Estimates for ideal, clean interfaces

| Crystal | Theory | Remark | Interfacial work of separation [J/m2] |
|---|---|---|---|
| P6₃/mmc Hf₂S(10-12) with a Pnma Nb₂C(100) overlayer | surrogate r²SCAN+rVV10 | - | 3.53 |
| Fm-3m Al(111) with a Pmn2₁ WTe₂(001) overlayer | surrogate r²SCAN+rVV10 | - | 0.45 |
| Pm-3m NbIr3(110) on Fm-3m Au(111) | surrogate r²SCAN+rVV10 | - | 3.35 |
| I4/mmm HfH₂(101) with a Pnma NiGe(011) overlayer | surrogate r²SCAN+rVV10 | - | 2.36 |
| P2₁2₁2₁ BeO₂H₂(001) with a P-6m2 NbN(10-10) overlayer | surrogate r²SCAN+rVV10 | this method failed a lab check: work of separation | 0.56 |
| P2₁2₁2₁ BeO₂H₂(001) with a P6₃mc BeO(11-20) overlayer | surrogate r²SCAN+rVV10 | - | 1.7 |
| I4₁/a BaAu₂O₄(110) with a Pmmn Cu₃Al(100) overlayer | surrogate r²SCAN+rVV10 | this method failed a lab check: work of separation | 3.1 |
| P4/mmm NbRu(101) with a Pm-3m NbIr₃(100) overlayer | surrogate r²SCAN+rVV10 | - | 5.45 |
| P63/mmc Re(0001) on Fm-3m Na2S(110) | surrogate r²SCAN+rVV10 | this method failed a lab check: work of separation | 1.1 |
| Fm-3m Co₂FeGa(100) with a Cmcm LaRh(111) overlayer | surrogate r²SCAN+rVV10 | - | 3.02 |
| Fm-3m LaTe(100) with a Pm-3m LuPd(110) overlayer | surrogate r²SCAN+rVV10 | - | 1.17 |
| Pnma Ir₂Si(100) with a Pm-3m ScPt(110) overlayer | surrogate r²SCAN+rVV10 | - | 3.95 |
| Cmc2₁ Sr₂Nb₂O₇(010) with a Pnma Cr₃C₂(100) overlayer | surrogate r²SCAN+rVV10 | this method failed a lab check: work of separation | 1.85 |
| P6/mmm VB2(10-11) on Pmmn Ag3Sn(100) | surrogate r²SCAN+rVV10 | - | 1.78 |
| P4₂/n Zr₃Ge(100) with a Pm-3m VTc(110) overlayer | surrogate r²SCAN+rVV10 | - | 3.88 |
| Fm-3m YSe(100) on P-6m2 MoP(10-11) | surrogate r²SCAN+rVV10 | - | 2.4 |